TiSiSe (P4/nmm), neutral Se vacancy, Se-rich | ML-r2SCAN | defect formation enthalpy ΔHf 3.25 eV
CrVON (Pmm2), neutral O vacancy defect, oxygen chemical potential at its upper limit | ML-r2SCAN | defect formation enthalpy ΔHf 4.54 eV
Co₄Si (I4/m), neutral Co vacancy defect, cobalt chemical potential at its upper limit | ML-r2SCAN | defect formation enthalpy ΔHf 1.03 eV
CPN₃ (P6₃/mmc), neutral N vacancy defect, nitrogen chemical potential at its upper limit | ML-r²SCAN+rVV10 | defect formation enthalpy ΔHf 1.62 eV
Ta₅V₅Zn₂O₂₀ (Cmcm), neutral O vacancy defect, oxygen chemical potential at its upper limit | ML-r2SCAN | defect formation enthalpy ΔHf 5.45 eV
Mg2CdIO6 (R3), neutral O vacancy, O-rich | ML-r2SCAN | defect formation enthalpy ΔHf 1.75 eV
Fr₂ZnSiO₄ (Cmc2₁), neutral O vacancy defect, oxygen chemical potential at its upper limit | ML-r²SCAN+U | defect formation enthalpy ΔHf 5.20 eV
BaZr₅O₁₁ (P2₁/c), neutral Ba vacancy defect, barium chemical potential at its upper limit | ML-r2SCAN | defect formation enthalpy ΔHf 9.95 eV
Sc₂SnS₅ (Imm2), neutral Sn vacancy defect, tin chemical potential at its upper limit | ML-r²SCAN+rVV10 | defect formation enthalpy ΔHf 3.41 eV
Zr₇NbN₈ (Fm-3m), neutral Nb vacancy defect, niobium chemical potential at its upper limit | ML-r2SCAN | defect formation enthalpy ΔHf 1.16 eV
BiHfSnO6 (P42nm), neutral O vacancy, O-rich | ML-r2SCAN | defect formation enthalpy ΔHf 1.76 eV
LiFeSe₂ (P-42m), neutral Se vacancy defect, selenium chemical potential at its upper limit | ML-HSE06+D3 | defect formation enthalpy ΔHf 2.96 eV
RbY₂FeO₆ (P2₁/c), neutral O vacancy defect, oxygen chemical potential at its upper limit | ML-r²SCAN+rVV10 | defect formation enthalpy ΔHf 1.87 eV
MnTi₃S₆ (P-31c), neutral S vacancy defect, sulfur chemical potential at its upper limit | ML-r²SCAN+rVV10 | defect formation enthalpy ΔHf 3.22 eV
Zr₂Sc₂Te₃Se (Amm2), neutral Se vacancy defect, selenium chemical potential at its upper limit | ML-r2SCAN | defect formation enthalpy ΔHf 4.44 eV
Na₂LiP₇ (P-1), neutral Na vacancy defect, sodium chemical potential at its upper limit | ML-r²SCAN+rVV10 | defect formation enthalpy ΔHf 2.67 eV
MnGeO2 (P21/c), neutral O vacancy, O-rich | ML-r²SCAN+U | defect formation enthalpy ΔHf 4.11 eV
Ta₃Nb₄Ag₆GeO₂₂ (Cmmm), neutral Ag vacancy defect, silver chemical potential at its upper limit | ML-r2SCAN | defect formation enthalpy ΔHf -0.40 eV
DyCu₄In₃O₈ (R-3m), neutral O vacancy defect, oxygen chemical potential at its upper limit | ML-r2SCAN | defect formation enthalpy ΔHf 4.22 eV
Y3GaN (Cmcm), neutral N vacancy, N-rich | ML-r²SCANh | defect formation enthalpy ΔHf 4.51 eV
NaCrO(AsO₄) (C2/c), neutral O vacancy defect, oxygen chemical potential at its upper limit | ML-r2SCAN | defect formation enthalpy ΔHf 1.66 eV
MgTiZr₃O₉ (P-1), neutral O vacancy defect, oxygen chemical potential at its upper limit | ML-r2SCAN | defect formation enthalpy ΔHf 6.11 eV
RbTlO₂ (Cmcm), neutral O vacancy defect, oxygen chemical potential at its upper limit | ML-r2SCAN | defect formation enthalpy ΔHf 1.98 eV
NaCl-type RaO, neutral Ra vacancy defect, radium chemical potential at its upper limit | ML-r2SCAN | defect formation enthalpy ΔHf 6.02 eV